These calculated values have been blurred a little, so none is exact.

For C in place of As at the interface of In0.5Al0.5As on In0.5Ga0.5As(001) (0.72×10¹⁴ per cm²), we find the approximate DFT-r2SCAN ΔE_seg (In0.5Ga0.5As bulk → interface) to be -0.2 eV.
Estimated ΔE_seg (Si0.5Ge0.5 bulk → interface) for Al in place of Ge or Si at the interface of Si0.5Ge0.5 on Si(111) (0.65×10¹⁴ per cm²) (remark: the alloy is an ordered stand-in) (approximate DFT-r2SCAN): 0.0 eV.
Here the E_seg (from bulk Si) for Te in place of Ge or Si at the interface of Si0.75Ge0.25 on Si(001) (1.69×10¹⁴ per cm²) (remark: the alloy is an ordered stand-in) is given by approximate DFT-r2SCAN as -0.1 eV.
The value we adopt for the approximate DFT-r2SCAN ΔE_seg (Al0.25Ga0.75N bulk → interface) of iron substituted for aluminum or gallium at the interface between Al0.25Ga0.75N and the GaN(0001) substrate (areal density 2.85 × 10¹⁴ cm⁻²) is 0.0 eV.
For a system consisting of iron substituted for gallium or indium at the interface between In0.25Ga0.75As and the GaAs(001) substrate (areal density 1.56 × 10¹⁴ cm⁻²), the approximate DFT-HSE06 ΔE_seg (GaAs bulk → interface) is -0.08 eV.
Note that the approximate DFT-r2SCAN E_seg (from bulk Ge) for substitutional N on Ge or Si sites at the Ge/Si0.25Ge0.75(001) interface (areal density 1.59 × 10¹⁴ cm⁻²) (remark: another sort of site lies lower; the alloy is an ordered stand-in) is about -0.18 eV.
What does approximate DFT-r2SCAN give for the E_seg (from bulk Si) of the Si0.75Ge0.25/Si(110) interface containing Cl interstitials (areal density 0.6 × 10¹⁴ cm⁻²) (remark: the alloy is an ordered stand-in)? -0.17 eV.
[approximate DFT-r2SCAN] The E_seg (from bulk Si) for Pb in place of Ge or Si at the interface of Si0.75Ge0.25 on Si(001) (1.69×10¹⁴ per cm²) (remark: the alloy is an ordered stand-in) is about -0.11 eV.
For Sb in place of N at the interface of AlN on GaN(0001) (2.85×10¹⁴ per cm²), approximate DFT-r2SCAN gives the ΔE_seg (AlN bulk → interface) as about -2.08 eV.
In this work, the ΔE_seg (GaAs bulk → interface) for the GaAs/Ge(001) interface containing O interstitials (areal density 1.55 × 10¹⁴ cm⁻²) (remark: a nearly equal site gives another shift) at the approximate DFT-r2SCAN level is -0.62 eV.
Next is Be in place of Ge or Si at the interface of Si on Si0.75Ge0.25(001) (1.66×10¹⁴ per cm²) (remark: the alloy is an ordered stand-in), where approximate DFT-r2SCAN puts the ΔE_seg (Si0.75Ge0.25 bulk → interface) at about 0.04 eV.
If you need the ΔE_seg (Si0.5Ge0.5 bulk → interface) for selenium substituted for germanium or silicon at the interface of Si0.5Ge0.5 grown on Si(111) (areal density 1.95 × 10¹⁴ cm⁻²) (remark: the alloy is an ordered stand-in), approximate DFT-HSE06 gives about -0.06 eV.
The approximate DFT-r2SCAN functional places the E_seg (from bulk Si) for the O interstitial at the interface between Ge and the Si(110) substrate (areal density 1.59 × 10¹⁴ cm⁻²) at -0.05 eV.
The approximate DFT-HSE06 number for the ΔE_seg (GaN bulk → interface) of magnesium substituted for gallium or indium at the interface between In0.25Ga0.75N and the GaN(0001) substrate (areal density 2.85 × 10¹⁴ cm⁻²) is about -0.1 eV.
